Machine-learning estimates, not calculations

We ran ML-r2SCAN+rVV10 on TaP(001) with a β-W(110) overlayer and found that its work of separation is 5.21 J/m².
When NdCuS₂(001) with a Pd(110) overlayer is calculated with ML-r2SCAN+rVV10 (remark: this method failed a lab check: work of separation), the work of separation is 2.21 J/m².
When LaRu₂(100) with an YSe(100) overlayer is calculated with ML-r2SCAN+rVV10, the work of separation is 1.8 J/m².
We ran ML-r2SCAN+rVV10 on CaGa₂As₂(10-14) with a K(100) overlayer (remark: this method failed a lab check: work of separation) and found that its work of separation is 0.59 J/m².